At the ML-r²SCAN+rVV10 with HSE06 band edges level, monolayer SnS2 on Y(0001) (remark: this method failed a lab check) shows a barrier height Φ_Bn of 0.7 eV. According to ML-r²SCAN+rVV10 with HSE06 band edges, monolayer InSe on PdBi2 (remark: this method failed a lab check) has a barrier height Φ_Bn of 0.1 eV. At the ML-r²SCAN+rVV10 with HSE06 band edges level, ZrS₂ monolayer supported on Bi(011̄2) (remark: this method failed a lab check) shows a barrier height Φ_Bn of 0.3 eV. At the ML-r²SCAN+rVV10 with HSE06 band edges level, monolayer TiS3 on Ti2CCl2 (remark: this method failed a lab check) shows a barrier height Φ_Bn of 0.3 eV. At the ML-r²SCAN+rVV10 with HSE06 band edges level, monolayer GaSe on Bi(0001) (remark: this method failed a lab check) shows a barrier height Φ_Bn of 0.6 eV. According to ML-r²SCAN+rVV10 with HSE06 band edges, PdSe₂ monolayer supported on TaN(100) (remark: this method failed a lab check) has a barrier height Φ_Bn of 1.0 eV. At the ML-r²SCAN+rVV10 with HSE06 band edges level, InSe monolayer supported on HfTe₂ (remark: this method failed a lab check) shows a barrier height Φ_Bn of 0.8 eV. At the ML-r²SCAN+rVV10 with HSE06 band edges level, ZrSe₂ monolayer supported on ZrC(100) (remark: this method failed a lab check) shows a barrier height Φ_Bn of 0.2 eV.